Within ML-r2SCAN+rVV10 with HSE06 band edges, the SrO (100)/NaTmS₂ (101̄4) interface (remark: 4f levels left out) is found to have a ΔEv (SrO relative to NaTmS₂) of -1.29 eV.

the BaAgP (0001)/SrF₂ (111) interface was studied in ML-r2SCAN+rVV10 with HSE06 band edges, where its ΔEv (BaAgP relative to SrF₂) equals 7.04 eV.

Within ML-r2SCAN+rVV10 with HSE06 band edges, the InI (001)/SrWO₄ (001) interface is found to have a ΔEv (InI relative to SrWO₄) of 3.68 eV.

the HfS₂ (0001)/AgCoO₂ (101̄0) interface was studied in ML-r2SCAN+rVV10 with HSE06 band edges, where its ΔEv (HfS₂ relative to AgCoO₂) equals -0.14 eV.

Within ML-r2SCAN+rVV10 with HSE06 band edges, the Cu₂HgSiTe₄ (110)/hexagonal MoTe₂ (0001) interface is found to have a ΔEv (Cu₂HgSiTe₄ relative to MoTe₂) of 0.44 eV.

the NaI (100)/ZrS₂ (0001) interface was studied in ML-r2SCAN+rVV10 with HSE06 band edges, where its ΔEv (NaI relative to ZrS₂) equals 0.74 eV.

the AgAlS₂ (101)/MgO (100) interface was studied in ML-r2SCAN+rVV10 with HSE06 band edges, where its ΔEv (AgAlS₂ relative to MgO) equals 1.60 eV.

Within ML-r2SCAN+rVV10 with HSE06 band edges, the monoclinic BiVO₄ (110)/As₂Te₃ (201) interface is found to have a ΔEv (BiVO₄ relative to As₂Te₃) of -1.63 eV.

Within ML-r2SCAN+rVV10 with HSE06 band edges, Fm-3m KF(100) on F-43m LuNiSb(110) is found to have a ΔEv (KF relative to LuNiSb) of -6.92 eV.

Within ML-r2SCAN+rVV10 with HSE06 band edges, the Sb₂S₃ (101)/BaPdS₂ (010) interface, coincidence cell 2 is found to have a ΔEv (Sb₂S₃ relative to BaPdS₂) of -0.77 eV.

Within ML-r2SCAN+rVV10 with HSE06 band edges, the Tb₂O₂Te (101)/hexagonal CdS (112̄0) interface (remark: 4f levels left out) is found to have a ΔEv (Tb₂O₂Te relative to CdS) of 1.37 eV.

the CaHCl (001)/SrTiO₃ (100) interface, coincidence cell 2 was studied in ML-r2SCAN+rVV10 with HSE06 band edges, where its ΔEv (CaHCl relative to SrTiO₃) equals -0.81 eV.

Within ML-r2SCAN+rVV10 with HSE06 band edges, Pnma Sb2Se3(101) on P63/mmc CuScO2(10-10) is found to have a ΔEv (Sb₂Se₃ relative to CuScO₂) of 0.12 eV.

Within ML-r2SCAN+rVV10 with HSE06 band edges, the TiNiSn (100)/FeAs₂ (101) interface is found to have a ΔEv (TiNiSn relative to FeAs₂) of 0.01 eV.

Within ML-r2SCAN+rVV10 with HSE06 band edges, the ScN (100)/InGaN₂ (010) [wurtzite (10-10)] interface is found to have a ΔEv (ScN relative to InGaN₂) of 0.93 eV.

the SiC₂N₄ (100)/BaAgSb (0001) interface was studied in ML-r2SCAN+rVV10 with HSE06 band edges, where its ΔEv (SiC₂N₄ relative to BaAgSb) equals -3.62 eV.

the HfPdSn (110)/GaSb (110) interface was studied in ML-r2SCAN+rVV10 with HSE06 band edges, where its ΔEv (HfPdSn relative to GaSb) equals 0.20 eV.

P6322 BaAl2O4(0001) on Fm-3m NaH(100) was studied in ML-r2SCAN+rVV10 with HSE06 band edges, where its ΔEv (BaAl₂O₄ relative to NaH) equals -1.54 eV.

the FeAs₂ (101)/VFeSb (100) interface was studied in ML-r2SCAN+rVV10 with HSE06 band edges, where its ΔEv (FeAs₂ relative to VFeSb) equals 0.29 eV.

Within ML-r2SCAN+rVV10 with HSE06 band edges, the LaOF (100)/Y₃Al₅O₁₂ (110) interface is found to have a ΔEv (LaOF relative to Y₃Al₅O₁₂) of 0.26 eV.

Fd-3m Ge(110) on Pnma Sr3SiO(100) was studied in ML-r2SCAN+rVV10 with HSE06 band edges, where its ΔEv (Ge relative to Sr₃SiO) equals 0.10 eV.

Within ML-r2SCAN+rVV10 with HSE06 band edges, the Ga₂AsP (100) [zincblende (110)]/RbTmO₂ (101̄1) interface (remark: 4f levels left out) is found to have a ΔEv (Ga₂AsP relative to RbTmO₂) of 2.29 eV.

the FeSe₂ (010)/CuCl (110) interface was studied in ML-r2SCAN+rVV10 with HSE06 band edges, where its ΔEv (FeSe₂ relative to CuCl) equals 0.39 eV.

Within ML-r2SCAN+rVV10 with HSE06 band edges, the Nb₂O₅ (100)/AgCl (100) interface, coincidence cell 2 is found to have a ΔEv (Nb₂O₅ relative to AgCl) of -2.27 eV.

Within ML-r2SCAN+rVV10 with HSE06 band edges, the Gd₂O₃ (110)/monoclinic Ga₂O₃ (100) interface (remark: 4f levels left out) is found to have a ΔEv (Gd₂O₃ relative to Ga₂O₃) of 0.67 eV.

the WS₂ (0001)/KNdTe₂ (0001) interface, coincidence cell 2 was studied in ML-r2SCAN+rVV10 with HSE06 band edges (remark: 4f levels left out), where its ΔEv (WS₂ relative to KNdTe₂) equals -1.33 eV.

the CaZn₂P₂ (0001)/MgI₂ (0001) interface was studied in ML-r2SCAN+rVV10 with HSE06 band edges, where its ΔEv (CaZn₂P₂ relative to MgI₂) equals 2.59 eV.

Within ML-r2SCAN+rVV10 with HSE06 band edges, the AlGa₃N₄ (010) [wurtzite (11-20)]/SrMoO₄ (001) interface is found to have a ΔEv (AlGa₃N₄ relative to SrMoO₄) of 2.09 eV.

the Si (100)/BaTe₂ (112) interface was studied in ML-r2SCAN+rVV10 with HSE06 band edges, where its ΔEv (Si relative to BaTe₂) equals -0.09 eV.

the SiO₂ (101) (I4̄2d)/Bi₂GeTe₄ (0001) interface was studied in ML-r2SCAN+rVV10 with HSE06 band edges, where its ΔEv (SiO₂ relative to Bi₂GeTe₄) equals -4.09 eV.

P-3m1 BaMg2Bi2(0001) on Pm-3m BaSnO3(100) was studied in ML-r2SCAN+rVV10 with HSE06 band edges, where its ΔEv (BaMg₂Bi₂ relative to BaSnO₃) equals 3.47 eV.

the KrF₂ (101)/ferroelectric orthorhombic ZrO₂ (100) interface was studied in ML-r2SCAN+rVV10 with HSE06 band edges, where its ΔEv (KrF₂ relative to ZrO₂) equals -1.17 eV.